- amorphous Si63B33Al4 oxide: ML-r²SCAN with HSE06's shift (remark: a learned potential made the glass; this method failed a lab check) estimated optical gap E_opt from Tauc extrapolation 8.07 eV
- amorphous HfO$_2$-Al$_2$O$_3$-Nb$_2$O$_5$ (molar ratio 89.5:8.8:1.7): ML-r²SCAN with HSE06's shift (remark: a learned potential made the glass; this method failed a lab check) estimated optical gap E_opt from Tauc extrapolation 4.85 eV
- glassy Al₂₁.₈Ti₁₃.₃Si₁.₈O₆₃: ML-r²SCAN with HSE06's shift (remark: a learned potential made the glass; this method failed a lab check) estimated optical gap E_opt from Tauc extrapolation 4.29 eV
- glassy LaGeTeSe (atomic ratio La:Ge:Te:Se = 20:23:50:7): ML-r²SCAN with HSE06's shift (remark: a learned potential made the glass; this method failed a lab check) estimated optical gap E_opt from Tauc extrapolation 1.05 eV